Compound; Symmetry; Functional; Electron effective mass [m_0]
UTl₃Te₄; P2/c, no. 13; ML-DFT-r2SCAN; 5.3